Estimated by a model fitted to DFT

Ti5Al2C3(0001) [R-3m]/BaCO3(001) [Pnma] stack by ML-predicted r2SCAN+rVV10 (remark: this method failed a lab check: work of separation) => ideal work of separation (W_sep) 0.94 J/m²
TiAl3(101) [I4/mmm]/CoSi2(111) [Fm-3m] stack by ML-predicted r2SCAN+rVV10 => ideal work of separation (W_sep) 3.22 J/m²
ZrGe(001) [Pnma]/CdSe(11-20) [P63mc] stack by ML-predicted r2SCAN+rVV10 (remark: this method failed a lab check: work of separation) => ideal work of separation (W_sep) 0.85 J/m²
LuRh2(110) [Fd-3m]/ZnS(110) [F-43m] stack by ML-predicted r2SCAN+rVV10 (remark: this method failed a lab check: work of separation) => ideal work of separation (W_sep) 1.83 J/m²